Output of a DFT surrogate for materials that may not exist (not first-principles results).

[ML-r2SCAN] Zn₂Rh₃Si (Cmmm, #65): predicted Eg^SOC = 0.0 eV